Cs₆NbCu₃Te₇ [P2₁], (100)-oriented surface, from the bulk band edges
functional: ML-r2SCAN+rVV10
ionization potential: 3.21 eV

CaAl₂(NH₂)₈ [Pc], (010)-oriented surface, from the bulk band edges
functional: ML-r2SCAN+rVV10
ionization potential: 4.83 eV